- orthorhombic AlTaO4 [Pbcn], Be_Al: an ML model of the study of a defect (r2SCAN, against HSE06's band edges) (remark: further charges may be stable) energy of formation of the defect with the Fermi energy at the gap centre, in the growth limit that favours it 0.88 eV
- (01-11) trigonal Y5Bi18IrO36 surface [P-3]: an ML model of the study of adsorption in HSE06 (starting from r2SCAN's structures) E_ads of CO (HSE06) -1.57 eV